ML estimates for known or invented materials (not calculations)

formula	symmetry	case	method	remark	transition level above valence band (0/-1) [eV]
ZnBeTe2	Pmn21	Sc dopant on a Zn site	ML-r2SCAN+rVV10 with HSE06 band edges	further charges may be stable	2.05
BeCN2	I-42d	Rh dopant on a Be site	ML-HSE06	further charges may be stable	3.49
CdZnSe2	Pmn21	Ca dopant on a Se site	ML-r2SCAN+rVV10 with HSE06 band edges	further charges may be stable	1.89
SrHfN2	R-3m	Al dopant on a Hf site	ML-HSE06	further charges may be stable	0.09
Y2O2S	P-3m1	C on S's site	ML-HSE06	further charges may be stable	2.33
BaSrGe2P4	P21/c	missing P atom	ML-r2SCAN+rVV10 with HSE06 band edges	further charges may be stable	0.75
Ga3AlP4	P-43m	O dopant on a P site	ML-r2SCAN with HSE06 band edges	further charges may be stable	1.58
In2GeS4	Pnma	Ga dopant on a Ge site	ML-DD-RSH-CAM	further charges may be stable	1.00
GaAl3Sb4	P-43m	C on Sb's site	ML-r2SCAN+rVV10 with HSE06 band edges	further charges may be stable	0.05
AgScSe2	I41/amd	Y dopant on a Sc site	ML-HSE06	further charges may be stable	1.47
TlCuHfS3	P21/m	missing S atom	ML-r2SCAN with HSE06 band edges	further charges may be stable	1.35
SbSF	P21/m	S-on-F antisite defect	ML-HSE06	further charges may be stable	0.60
C2H4N3O4PZn	Pca21	Ni dopant on a H site	ML-r2SCAN with HSE06 band edges	further charges may be stable	4.18
CdSiAsP	Cc	C dopant on a P site	ML-HSE06	further charges may be stable	0.01
CaSnS3	R-3	Ca self-interstitial	ML-r2SCAN with HSE06 band edges	further charges may be stable	2.46
TaRuAs	F-43m	Sn dopant on an As site	ML-r2SCAN with HSE06 band edges	further charges may be stable	0.00
AcCl3	P63/m	Se on Cl's site	ML-r2SCAN+rVV10 with HSE06 band edges	further charges may be stable	2.76
CsK2Ho(PO4)2	P-3m1	N dopant on an O site	ML-HSE06	further charges may be stable; 4f levels left out	2.72
O4H6AgP3	I-42d	missing P atom	ML-HSE06	further charges may be stable	2.06
ScAsSe3	R3m	missing Se atom	ML-r2SCAN with HSE06 band edges	further charges may be stable	0.83
dimagnesium germanide (Mg2Ge)	Fm-3m	Co dopant on a Mg site	ML-HSE06	further charges may be stable	0.33
aluminum orthovanadate (AlVO4)	P-1	Si dopant on an Al site	ML-r2SCAN with HSE06 band edges	further charges may be stable	4.84
Ca4Ta2O9	P21/c	W dopant on a Ta site	ML-r2SCAN with HSE06 band edges	further charges may be stable	4.62
Li2Mg2(WO4)3	Pbcn	Cs dopant on a Mg site	ML-HSE06	further charges may be stable	1.29
indium orthoborate (InBO3)	R-3c	C dopant on a B site	ML-HSE06	further charges may be stable	4.60
KAgGeF6	P312	missing F atom	ML-HSE06	further charges may be stable	3.23
CaMgSn2O6	P4/mmm	missing O atom	ML-r2SCAN with HSE06 band edges	further charges may be stable	3.50
NaB3As	P-3m1	missing As atom	ML-HSE06	further charges may be stable	1.97
BaLaCuTe2S	Cmcm	Ni dopant on a Cu site	ML-r2SCAN+rVV10 with HSE06 band edges	further charges may be stable	1.24
GaAl3N4	Cm	Ce dopant on a Ga site	ML-HSE06	further charges may be stable	4.57
strontium trisulfide (SrS3)	P-421m	As dopant on a S site	ML-HSE06	further charges may be stable	1.23
wurtzite-derived Mg2PN3	-	C dopant on a N site	ML-r2SCAN with HSE06 band edges	further charges may be stable	1.64